Estimates, from a fitted model

# ML-estimated Debye characteristic temperature [kelvins]; ML-estimated volume per atom [Å³]; ML-estimated formation enthalpy [eV/atom]; ML-estimated thermal conductivity [W m⁻¹ K⁻¹]; ML-estimated temperature of fusion [kelvins]
DyMn2B2 480 12.21 -0.47 19.8 1833
LuAl2Ni5 380 13.24 -0.57 27.4 1558
NdOs4Pt12 260 15.83 -0.16 13.6 1985
Ba2Ca2CoP2O2 280 21.7 -1.94 1.44 1615
K2ZnGe 200 33.2 -0.21 1.53 843
YbMnAsO 260 16.94 -1.90 3.64 1630
Re4Bi3H5O10 250 12.93 -1.19 4.33 915
Na3Zn2VF6 380 12.92 -2.58 1.77 1035